Machine-learning estimates, not calculations

bixbyite In2O3 in Ia-3, Lu replacing an In atom paired with a Lu_In substitution by ML-HSE06 => binding energy for all-neutral constituents 0 eV
beta-Si3N4, Sc at a Si site beside S on the N site by surrogate HSE06 => binding energy (Fermi level at the valence band's top) 0.75 eV
anatase TiO2, extra Fe atom between lattice sites as a nearest neighbour of a single Sc atom replacing Ti by ML-estimated HSE06 => energy released by the reaction Sc_Ti(-1) + Fe_i(+3) → Sc_Ti–Fe_i(+2) 0.44 eV
CuAu-type InGaAs2, Lu on In's site next to a vacancy of Ga, an ordered alloy by ML-estimated HSE06 => binding energy of the -1 complex 0.18 eV
Hf0.5Zr0.5O2 in hafnia's polar orthorhombic form, with Hf and Zr in alternate (001) planes, Re occupying one Hf site paired with a single Cu interstitial at nearest-neighbour distance by ML-estimated HSE06 => binding energy for all-neutral constituents 1.23 eV
zinc-blende GaAs in F-43m, Ba_Ga-Cu_i complex by ML-HSE06 => energy lowering upon pairing, Ba_Ga(-1) + Cu_i(+1) → Ba_Ga–Cu_i(0) 0.59 eV
wurtzite ZnO, beryllium substituting for zinc next to a gallium atom occupying a zinc site by ML-predicted HSE06 => neutral binding energy -0.01 eV
HfSiO4 in I41/amd, interstitial fluorine beside silver in place of one hafnium atom by estimated HSE06 => pair binding energy (Ag_Hf(-2) + F_i(-1) → Ag_Hf–F_i(-3)) 0.19 eV